Values estimated by a neural network for known or invented materials.

[ML-r²SCAN] Sn1 Y1 [Pnma, orthorhombic]: absorptive part of the interband relative permittivity at 1.25 eV = 15.1
[ML-r2SCAN+rVV10 shifted to the HSE06 gap] C12H10CoKN10 [C2/c]: maximum theoretical PV efficiency for a 0.5-micrometer-thick absorber (direct absorption only) = 0.0 %
[ML-r²SCAN] BaSn7P10 [P1]: highest piezoelectric d constant for shear deformation = 13.1 pC/N
[ML-r²SCAN] N4 Sc3 Ti1 [P2/c, monoclinic]: cohesive energy = 6.64 eV atom⁻¹
[ML-r²SCAN] Co4 Nb1 Si2 [P42/mnm, tetragonal]: volume-normalised absorption cross-section of a small spherical particle in water over 700–1350 nm = 4.04 μm²/μm³
[ML-r²SCAN] Ir1 Rh1 Ti2 [Cmmm, orthorhombic]: absorptive part of the interband relative permittivity at 2 eV = 25.8
[ML-r2SCAN with HSE06 band edges] C16H16N2O2Pd [P21/c, monoclinic], palladium-on-hydrogen antisite (PdH), at the allowed chemical potentials that minimize its formation energy (remark: further charges may be stable): energy of formation for net charge 0 with the electron chemical potential at the VBM = 1.72 eV
[ML-r²SCAN] Li7 Y1 [P-6m2, hexagonal]: Young's modulus = 19.3 GPa
[ML-r²SCAN] Ag2 Cd1 Rh5 S3 Sr2 [P2/m, monoclinic]: cohesive energy = 4.24 eV atom⁻¹
[ML-r²SCAN] Cl2 Hf1 Y1 [P63/mmc, hexagonal]: stiffness matrix element C13 = 17 GPa
[ML-r²SCAN] LuV2Al20 [Fd-3m]: absorptive part of the interband relative permittivity at 0.75 eV = 123
[ML-r2SCAN+rVV10] NpSBr3 [C2/m]: estimated E_gap with SO coupling = 0.92 eV
[ML-r2SCAN+rVV10] Mn2 Si1 Sn1 Te4 [I-42m, tetragonal]: volume magnetization μ_0M = 0.000 T
[ML-HSE] Cd1 Cu2 S2 Si1 Te2 [Fmm2, orthorhombic], (131) face, from the bulk band edges: electron affinity = 4.23 eV
[ML-r2SCAN+U] Be2Ni3SeO8 [P2/c]: largest local moment = 1.69 μ_B
[ML-r2SCAN + SOC] I8 In2 Pd1 [C2/m, monoclinic]: spin-splitting coefficient α_VB = 0.0000 eV Å
[ML-r²SCAN] Fe5 Si4 [R-3m, rhombohedral]: Young's modulus = 245 GPa
[ML-r²SCAN] Hf1 O4 Sn1 [Cmmm, orthorhombic]: minimum lattice thermal conductivity κ_min = 1.44 W/mK
[ML-r²SCAN] CuPd5S8 [C2/m]: cohesive energy = 3.73 eV atom⁻¹
[ML-r2SCAN+rVV10] SrPd4Bi12 [Im-3]: absorptive part of the interband relative permittivity at 0.75 eV = 63
[ML-HSE06 + SOC] In0.1875Al0.25Ga0.5625P/Al0.875In0.125P, coherently strained to (001)-oriented GaAs: estimated band gap E_g of In0.1875Al0.25Ga0.5625P = 1.92 eV
[ML-HSE06 + SOC] In0.5Al0.1875Ga0.3125As/GaP, coherently strained to (001)-oriented In0.625Al0.375As: estimated band gap E_g of GaP = 0.66 eV
[ML-r²SCAN] Cu1 Mo1 V6 [Cmmm, orthorhombic]: Curie–Weiss temperature = 27 K
[ML-r²SCAN] H2 Li2 Pd1 [I4/mmm, tetragonal]: ħω_p (max) = 4.25 eV
[ML-r²SCAN] In5 Ir2 Y4 [P2/m, monoclinic]: unscreened Drude plasma energy = 4.03 eV
[ML-r²SCAN] Y2PdAu3 [Pmm2]: absorptive part of the interband relative permittivity at 1 eV = 27.1
[ML-r²SCAN] Ge2 Hf1 Mn2 [Pmma, orthorhombic]: maximum integrated spin magnetization within an atomic sphere = 3.07 μ_B
[ML-r²SCAN] Nb6 Pt5 V4 [P-3m1, trigonal]: volume magnetization μ_0M = 0.014 T
[ML-r²SCAN] H21 Ni6 Sr2 Ta4 [F-43m, cubic]: spin polarization of the current = -2 %
[ML-r²SCAN] In5 Pd1 [F-43m, cubic]: F_vib(1000 K) = -562 meV per atom
[ML-r2SCAN+U shifted to the HSE06 gap] Zn2FeMoO6 [P1]: refractive index at 589 nm = 2.61
[ML-r²SCAN] Al2 Cr1 Pt1 Rh6 Y10 [Fm-3m, cubic]: bulk modulus (K) = 99 GPa